Machine-learning estimates, not calculations

Ti2AlN(0001)/NiGe(101) interface by estimated r2SCAN+rVV10 → work of separation 4.48 J/m²
Bi2S3(100)/Ba3As2O8(01-12) interface by estimated r2SCAN+rVV10 → work of separation 0.54 J/m²
AgMg(110) on WB(110) (α-MoB structure) by estimated r2SCAN+rVV10 (remark: this method has passed no lab check, and failed one on pairs that react) → work of separation 2.45 J/m²
ScPd3(111)/TaO2(100) interface by estimated r2SCAN+rVV10 → work of separation 2.12 J/m²
Ni3S2(10-11)/V(100) interface by estimated r2SCAN+rVV10 → work of separation 3.59 J/m²
P63/mmc Ru(10-10) on Pm-3m FeRh(100) by estimated r2SCAN+rVV10 → work of separation 4.74 J/m²
P-3m1 SiTe2(0001) on P63/mmc MoS2(0001) by estimated r2SCAN+rVV10 (remark: this method failed a lab check: work of separation) → work of separation 0.3 J/m²
PrHg(111)/LaPt2(111) interface by estimated r2SCAN+rVV10 → work of separation 3.02 J/m²
TiAl(101)/TaRu(101) interface by estimated r2SCAN+rVV10 → work of separation 4.18 J/m²
rhombohedral LaAlO3(10-14)/YAlO3(001) interface by estimated r2SCAN+rVV10 → work of separation 3.79 J/m²
Pm-3m HfIr3(110) on P-3m1 Sb2Te(0001) by estimated r2SCAN+rVV10 → work of separation 3.14 J/m²
SrNbO3(010)/MgCu2(100) interface by estimated r2SCAN+rVV10 → work of separation 1.77 J/m²
Pt3Sn(111)/B-terminated NbB2(0001) interface by estimated r2SCAN+rVV10 (remark: this method has passed no lab check, and failed one on pairs that react) → work of separation 2.98 J/m²
TiTe2(0001)/Ag2ZnSiS4(010) interface by estimated r2SCAN+rVV10 (remark: this method failed a lab check: work of separation) → work of separation 0.32 J/m²
Mg(10-10)/CsAgO(100) interface by estimated r2SCAN+rVV10 (remark: this method failed a lab check: work of separation) → work of separation 0.6 J/m²
TaSi2(10-10)/MnPt(101) interface by estimated r2SCAN+rVV10 → work of separation 3.23 J/m²
Li3TaO4(001)/K2HgO2(001) interface by estimated r2SCAN+rVV10 → work of separation 0.41 J/m²
CdP2(100)/PrN(100) interface by estimated r2SCAN+rVV10 → work of separation 0.94 J/m²
Fddd TiSi2(010) on Pm-3m LaPd3(100) by estimated r2SCAN+rVV10 → work of separation 3.69 J/m²
Ti2InN(0001)/Li2S(110) interface by estimated r2SCAN+rVV10 (remark: this method failed a lab check: work of separation) → work of separation 1.58 J/m²
P-3m1 SrZn2P2(0001) on Ibam Ba2ZnSb2(110) by estimated r2SCAN+rVV10 → work of separation 0.64 J/m²
R-3c Al2O3(01-12) on P63/mmc BaAgSb(10-10) by estimated r2SCAN+rVV10 → work of separation 0.54 J/m²
Pm-3m LaMg(110) on Fd-3m YPt2(100) by estimated r2SCAN+rVV10 → work of separation 2.72 J/m²
Ni2B(110)/Ni3Sn4(001) interface by estimated r2SCAN+rVV10 → work of separation 3.16 J/m²